Estimated by a model fitted to DFT

* wurtzite AlN, pair made of a carbon dopant on a nitrogen site and an interstitial sodium atom: ML-predicted DFT-HSE06 complex binding energy (C_{N}′ + Na_{i}• ⇌ (C_{N}-Na_{i})×, > 0 is attractive) 0.91 eV
* hexagonal GaN, pair made of a phosphorus dopant on a gallium site and a gallium vacancy: surrogate DFT-HSE06 complex binding energy (P_{Ga}•• + V_{Ga}× ⇌ (P_{Ga}-V_{Ga})••, > 0 is attractive) 0.86 eV
* o-HfO2 (Pca21, orthorhombic), pair made of a beryllium dopant on a hafnium site and an interstitial carbon atom: estimated DFT-HSE06 complex binding energy (Be_{Hf}′′ + C_{i}•••• ⇌ (Be_{Hf}-C_{i})••, > 0 is attractive) 4.07 eV